Machine-learning estimates, not calculations

ML-estimated r2SCAN predicts that Be_int, q = +2 in zinc-blende AlAs has a migration enthalpy of 0.53 eV.
ML-estimated r2SCAN predicts that Sr(Ga) diffusing via V(Ga), q = -4 in GaP [F-43m] (zinc-blende) has a migration barrier of 2.38 eV.
ML-estimated r2SCAN predicts that Au_int in the +2 charge state in LiTaO3 [R3c] (rhombohedral) has a migration energy of 1.52 eV.
estimated HSE06 gives interstitial Cr in the +2 charge state in β-Ga2O3 a rate-limiting migration barrier of 0.71 eV.
ML-estimated HSE06 predicts that Fe(i) in charge state 0 in InGaZnO4 (ordered crystalline) has an energy barrier for diffusion (excluding formation) of 0.54 eV.
ML-estimated r2SCAN gives the +2 state of Si_i in Cu2O (cuprite) a migration energy of 0.7 eV.
ML-predicted r2SCAN predicts that Ti migration by the interstitial mechanism in SiC [F-43m] (3C, charge +2) has a migration barrier of 2.25 eV.
ML-r2SCAN gives diffusing Br interstitials with charge -1 in zinc-blende BAs a migration barrier of 1.73 eV.
estimated r2SCAN predicts that Pt on interstitial sites, q = +2 in wurtzite ZnO has a migration barrier of 1.23 eV.
surrogate HSE06 predicts that O-site S with an adjacent O vacancy, q = 0 in tetragonal ZrO2 has an energy barrier for diffusion (excluding formation) of 3.49 eV.
surrogate r2SCAN gives Ga in interstitial configuration in charge state +1 in ZnS [F-43m] (zinc-blende) a kinetic barrier to long-range diffusion of 1.01 eV.
ML-estimated r2SCAN predicts that Se in interstitial configuration in charge state 0 in wurtzite GaN has a diffusion barrier of 1.24 eV.
ML-estimated r2SCAN gives La hopping via vacancies in YOF [R-3m] (rhombohedral, on Y's site, paired with a vacancy of Y, charge -3) an energy barrier for diffusion (excluding formation) of 3.18 eV.
ML-r2SCAN gives Te_i [+1] in BeO (wurtzite) a kinetic barrier to long-range diffusion of 1.56 eV.
ML-HSE06 gives interstitial S carrying total charge 0 in GeO2 (rutile) a long-range migration barrier of 0.92 eV.
ML-estimated r2SCAN gives Ta(i), q = 0 in LaAlO3 [R-3c] (rhombohedral) a migration barrier of 1.54 eV.
ML-HSE06 gives Nb_i in charge state +3 in Si2N2O [Cmc21] (orthorhombic) a migration barrier of 1.06 eV.
estimated HSE06 gives interstitial Bi in charge state +5 in bixbyite In2O3 an activation energy for migration of 1.87 eV.
surrogate HSE06 predicts that lutetium hopping via vacancies in HfO2 [P21/c] (monoclinic, on Hf's site, paired with a vacancy of Hf, charge -5) has a migration barrier of 2.97 eV.
estimated DFT-r2SCAN gives vanadium diffusing interstitially in fluorite-type CaF2 (+5 charge state) a migration barrier of 2.46 eV.
ML-estimated r2SCAN gives Sc_i carrying total charge +3 in GaAs (zinc-blende) an activation energy for migration of 1.39 eV.
ML-r2SCAN gives migration of interstitial Sb in Si [Fd-3m] (diamond-cubic, charge -1) a rate-limiting migration barrier of 0.83 eV.
estimated HSE06 gives Sn_i carrying total charge +4 in InGaAs2 (ordered zinc-blende) a migration barrier of 1.47 eV.
ML-estimated r2SCAN predicts that interstitial W atoms in the +1 charge state in hafnon, HfSiO4 has an energy barrier for diffusion (excluding formation) of 0.96 eV.